Compound; Functional; Remark; Valence offset (film less substrate) [eV]
R-3m Sr2NI(10-11) on Pbcn MgTe2O5(110); ML-r²SCAN+rVV10 with HSE06 band edges; -; 1.18
monoclinic ZrSe₃(001) on a monoclinic YTaO₄(111̄) substrate; ML-r²SCAN+rVV10 with HSE06 band edges; -; 1.94
rhombohedral RbHoSe₂(0001) on an orthorhombic Ca₂Si(011) substrate; ML-r²SCAN+rVV10 with HSE06 band edges; 4f levels left out; -1.65
cubic Cu₂O(111) on a monoclinic BiSe₂(100) substrate; ML-r²SCAN+rVV10 with HSE06 band edges; -; -0.05